Sr5Ge2O8 (I4/mmm), (101) surface | ML-RPBE | E_ads(H) from RPBE: -0.44 eV
GaHfSi (#63), (021) surface | ML-RPBE | E_ads of CO (RPBE): -1.18 eV